Estimates for ideal, clean interfaces

With surrogate r2SCAN+rVV10, we obtain for Pt(100) on a cubic CdS(100) substrate (remark: this method failed a lab check: work of separation) a work of separation of 2.59 J/m².
Calculations on FeSe<sub>2</sub>(010) on a KMgH<sub>3</sub>(110) substrate with surrogate r2SCAN+rVV10 yield a work of separation of 0.92 J/m².
With surrogate r2SCAN+rVV10, we obtain for Ti(0001)/Ta<sub>2</sub>C(01−11) (remark: this method has passed no lab check, and failed one on pairs that react) a work of separation of 4.41 J/m².
With surrogate r2SCAN+rVV10, we obtain for Pnma SrNbO3(101) on C2/m Al2O3(100) (remark: this method failed a lab check: work of separation) a work of separation of 1.81 J/m².